Surrogate-model predictions

crystal & theory & remark & interfacial work of separation [J m-2] \\
\hline
hexagonal titanium monoselenide (10-10)/hexagonal Pt$_{2}$Ge (10-10) interface & ML-estimated r2SCAN+rVV10 & - & 2.11 \\
cubic aluminum antimonide (110)/rhombohedral KPrO$_{2}$ (10-14) interface & ML-estimated r2SCAN+rVV10 & - & 0.57 \\
cubic cobalt monosilicide (110)/hexagonal vanadium phosphide (10-10) interface & ML-estimated r2SCAN+rVV10 & - & 2.69 \\
hexagonal erbium (0001)/orthorhombic gallium (001) interface & ML-estimated r2SCAN+rVV10 & - & 2.81 \\
zinc (0001)/tugarinovite-structured molybdenum dioxide (010) & ML-estimated r2SCAN+rVV10 & this method has passed no lab check, and failed one on pairs that react & 0.67 \\
hexagonal zirconium (0001)/cubic Ir$_{3}$Ge$_{7}$ (110) interface & ML-estimated r2SCAN+rVV10 & - & 3.56 \\
P-6m2 GaSe(0001) on R-3m RbHoO2(10-11) & ML-estimated r2SCAN+rVV10 & - & 0.26 \\
hexagonal beryllium (10-10)/trigonal CaMg$_{2}$Bi$_{2}$ (0001) interface & ML-estimated r2SCAN+rVV10 & this method failed a lab check: work of separation & 1.2 \\
cubic YPt$_{3}$ (100)/hexagonal Sc$_{5}$Si$_{3}$ (0001) interface & ML-estimated r2SCAN+rVV10 & - & 4.7 \\
Cmcm ZrGe2(010) on R-3c LaAlO3(01-12) & ML-estimated r2SCAN+rVV10 & this method failed a lab check: work of separation & 1.64 \\
tetragonal Ti$_{4}$O$_{5}$ (100)/orthorhombic calcium bromide (110) interface & ML-estimated r2SCAN+rVV10 & this method failed a lab check: work of separation & 0.74 \\
P-4m2 AlInAs2(100) [zincblende (110)] on F-43m NbRuSb(100) & ML-estimated r2SCAN+rVV10 & - & 1.55 \\
orthorhombic CaAg (010)/trigonal SrMg$_{2}$Sb$_{2}$ (10-11) interface & ML-estimated r2SCAN+rVV10 & this method failed a lab check: work of separation & 0.92 \\
P-3m1 Ti2O(0001) on Pnma SrCaGe(100) & ML-estimated r2SCAN+rVV10 & this method failed a lab check: work of separation & 1.33 \\
tetragonal ditungsten boride (211)/monoclinic cobalt monogermanide (001) interface & ML-estimated r2SCAN+rVV10 & - & 4.57 \\
cubic indium arsenide (111)A/rhombohedral boron (10-11) interface & ML-estimated r2SCAN+rVV10 & - & 1.95 \\
orthorhombic Cu$_{2}$SnTe$_{3}$ (101)/cubic zirconia (111) interface & ML-estimated r2SCAN+rVV10 & this method failed a lab check: work of separation & 0.52 \\
tetragonal TiGa$_{3}$ (001)/cubic potassium oxide (110) interface & ML-estimated r2SCAN+rVV10 & this method failed a lab check: work of separation & 1.35 \\
cubic yttrium dodecaboride (111)/rhombohedral lanthanum aluminate (0001) interface & ML-estimated r2SCAN+rVV10 & this method failed a lab check: work of separation & 1.28 \\
P63/mcm Sc5Si3(0001) on I222 Ag2BaSnS4(010) & ML-estimated r2SCAN+rVV10 & this method failed a lab check: work of separation & 2.35 \\
cubic boron arsenide (110)/orthorhombic strontium hafnate (001) interface & ML-estimated r2SCAN+rVV10 & - & 1.94 \\
R3m RbIO3(11-20) on Pnma YCrO3(100) & ML-estimated r2SCAN+rVV10 & - & 1.03 \\
tetragonal Ta$_{4}$N$_{5}$ (001)/tetragonal barium titanate (110) interface & ML-estimated r2SCAN+rVV10 & this method failed a lab check: work of separation & 2.14 \\
orthorhombic dinickel silicide (100)/orthorhombic sodium tetrafluoroaluminate (010) interface & ML-estimated r2SCAN+rVV10 & this method failed a lab check: work of separation & 0.49 \\